Surrogate-model predictions

diamond cubic Si (Fd-3m), manganese interstitial neighboring interstitial silicon | ML-estimated DFT-HSE06 | Eb (positive if bound) for Fermi energy at mid-gap: 2.13 eV
monoclinic HfO2 (P21/c), Ag on Hf's site next to interstitial F | surrogate DFT-HSE06 | Eb (positive if bound) for Ag(Hf)^{×} + F(i)^{×} → (Ag(Hf)–F(i))^{×}: 1.31 eV